| compound | space group | case | method | VBM depth below vacuum [eV] |
|---|---|---|---|---|
| La3MoO6 | P21/c | (010) surface, from the bulk band edges | ML-r2SCAN | 3.6 |